Estimated by a model fitted to DFT

Compound, Symmetry, Case, Theory, Remark, Result
o-HfO2, "Pca21, #29", complex formed by a substitutional Zr impurity at the Hf site and a vanadium interstitial defect, estimated hybrid DFT (HSE06), shallow levels aren't counted, transition level ε(-1/-2) measured from the VBM 5.36 eV
sapphire (Al2O3), -, Li_{Al}-Zn_{Al} complex, ML-predicted hybrid DFT (HSE06), shallow levels aren't counted, transition level ε(+2/+1) measured from the VBM 0.23 eV
β-Si3N4, -, Sr_{Si}-V_{N} complex, ML-predicted hybrid DFT (HSE06), shallow levels aren't counted, transition level ε(+2/+1) measured from the VBM 0.54 eV
4H-SiC, -, Sc_{C}-Sc_{C} complex, surrogate hybrid DFT (HSE06), shallow levels aren't counted, transition level ε(+2/+1) measured from the VBM 1.01 eV
rutile SnO2, P42/mnm, Mg on Sn's site next to interstitial H, surrogate hybrid DFT (HSE06), shallow levels aren't counted, transition level ε(+1/0) measured from the VBM 0.65 eV
alpha-quartz SiO2, "P3221, #154", Be_{Si}-C_{O} complex, ML-estimated hybrid DFT (HSE06), shallow levels aren't counted, transition level ε(-2/-4) measured from the VBM 6.95 eV
quartz-type GeO2, -, Mg_{Ge}-Te_{O} complex, ML-estimated hybrid DFT (HSE06), shallow levels aren't counted, transition level ε(-1/-2) measured from the VBM 4.19 eV
diamond cubic Si, -, Ag_{Si}-Li_{i} complex, ML-predicted hybrid DFT (HSE06), shallow levels aren't counted, acceptor ionization energy (0/-1) 0.77 eV
B4 ZnO, -, Ga_{O}-Ge_{Zn} complex, ML-predicted hybrid DFT (HSE06), shallow levels aren't counted, transition level ε(+5/+3) measured from the VBM 0.22 eV